Calculated results with some random noise added

approximate HSE06 run on baddeleyite-type HfO2, Ca replacing a Hf atom next to La replacing a Hf atom (remark: the host may rearrange around Ca_Hf–La_Hf(0); the host may rearrange around Ca_Hf–La_Hf(-1)) finished: 0/-1 charge-state transition energy above the VBM = 0.37 eV
approximate HSE06 run on α-Al2O3 (space group R-3c), Ca replacing an Al atom next to a missing Al atom (remark: Ca_Al–v_Al(0) can rearrange into a lower defect; Ca_Al–v_Al(-1) can rearrange into a lower defect; Ca_Al–v_Al can rearrange into a lower defect) finished: ε(0/-1) above the valence band maximum = 1.68 eV
approximate HSE06 run on wurtzite GaN, substitutional Zn on the Ga site adjacent to substitutional Li on the Ga site (remark: the host may rearrange around Li_Ga–Zn_Ga(+1); a lower state of Li_Ga–Zn_Ga(+1) may be missing; the host may rearrange around Li_Ga–Zn_Ga(0)) finished: +1/0 ionization level above the VBM = 0.43 eV